Machine-learning estimates, not calculations

estimated HSE06 predicts that the 1NN complex of one Se atom in place of a host O atom with Ca on the La sublattice in rhombohedral LaAlO3 (R-3c) (remark: shallow levels aren't counted) has a +5/+3 level, VBM-referenced of 0.18 eV.
estimated HSE06 predicts that the 1NN complex of substitutional Be on the C site with the Hf-on-C substitution in C (Fd-3m) has a binding energy (positive if they attract) (between neutral defects) of 4.79 eV.
estimated HSE06 gives a nearest-neighbor pair of a Na atom at an interstitial site and a P_Si substitution in α-quartz SiO2 a binding energy with the Fermi level at the valence band's top of -1.29 eV.
estimated r2SCAN gives W_Ga + V_Ga complex [-3] in GaN (wurtzite) an activation energy for migration of 2.53 eV.
estimated HSE06 gives a complex of chlorine on the oxygen site and phosphorus substituting for aluminum in α-Al2O3 (remark: shallow levels aren't counted) a (-1/-3) level measured from the valence band maximum of 6.89 eV.
ML-predicted HSE06 gives Lu on the Ga sublattice next to a single Sn atom replacing Ga in zinc-blende GaSb a binding energy (positive if they attract) (Fermi level at the valence band's top) of -0.01 eV.
estimated HSE06 gives As on P's site next to Se on P's site in zinc-blende GaP a binding energy (positive if they attract) (Fermi level at the conduction band's bottom) of -0.04 eV.
ML-predicted HSE06 predicts that a complex of Se at a Si site and a Mn atom at an interstitial site in diamond cubic Si (Fd-3m) (remark: shallow levels aren't counted) has a ε(+1/0) referenced to the valence band edge of 1.05 eV.
ML-predicted HSE06 gives La on Be's site next to W on Be's site in alpha-BeO (remark: shallow levels aren't counted) a transition level above valence band (-1/-2) of 8.14 eV.
ML-HSE06 gives a vacant Al site adjacent to one Fe atom in place of a host Al atom in w-AlN a binding energy evaluated at the valence band's top of -0.23 eV.
ML-estimated HSE06 gives substitutional C on the N sublattice next to a F_i interstitial in hexagonal BN (remark: shallow levels aren't counted) a ε(+1/0) above the valence band maximum of 0.78 eV.
surrogate HSE06 predicts that interstitially diffusing Lu with charge +3 in bixbyite In2O3 has an energy barrier for diffusion (excluding formation) of 1.77 eV.
surrogate HSE06 gives the Na_Ge-Te_Ge pair in diamond-cubic Ge a pair binding energy (Na_Ge(-1) + Te_Ge(+2) → Na_Ge–Te_Ge(+1)) of 1.53 eV.
ML-HSE06 predicts that C in place of one Mo atom next to Sr on the Mo site in 2H-MoS2 has an energy lowering upon pairing, C_Mo(0) + Sr_Mo(-1) → C_Mo–Sr_Mo(-1) of 1.68 eV.
estimated HSE06 predicts that a nearest-neighbor pair of titanium substituting for tin and a Mg_Sn substitution in rutile SnO2 has a binding energy, neutral complex from neutral partners of 0.7 eV.
surrogate HSE06 predicts that a complex of Cr at a site normally held by Si and substitutional P on the Si site at nearest-neighbour separation in zinc-blende SiGe (F-43m) (an ordered alloy) (remark: shallow levels aren't counted) has a +1/0 level, VBM-referenced of 0.62 eV.
ML-HSE06 predicts that Be on Zr's site next to Y on Zr's site in HfZrO4 (Pc) (an ordered alloy) has a binding energy in the neutral charge state of 1.4 eV.
surrogate HSE06 gives the Na-on-Zr substitution directly beside the Y_Zr substitutional defect in zircon, ZrSiO4 a E_B (neutral) of 0.62 eV.
ML-estimated HSE06 gives interstitial Be next to interstitial H in sinoite (Si2N2O) a binding energy, neutral complex from neutral partners of 2.28 eV.
ML-estimated HSE06 predicts that a nearest-neighbor pair of a Re_Hf substitution and substitutional In on the Hf sublattice in polar orthorhombic HfO2 (remark: shallow levels aren't counted) has a transition level above valence band (-1/-2) of 4.77 eV.
estimated HSE06 predicts that C on As's site next to F on As's site in zinc-blende GaAs has a fixed-charge binding energy for C_As(-1) + F_As(+1) → C_As–F_As(0) of 0.43 eV.
ML-predicted HSE06 gives Mg substituting for La next to interstitial Be in A-type La2O3 a binding energy of the complex formed via Mg_La(-1) + Be_i(+2) → Mg_La–Be_i(+1) of 0.95 eV.
estimated HSE06 gives Ge on the Y site next to a Mg atom occupying an Y site in cubic Y2O3 (Ia-3) a binding energy (positive if they attract) (between neutral defects) of 3.84 eV.
ML-estimated HSE06 gives a nearest-neighbor pair of an O vacancy and substitutional Sn on the Hf sublattice in hafnon, HfSiO4 (remark: shallow levels aren't counted) a transition level above valence band (0/-1) of 5.21 eV.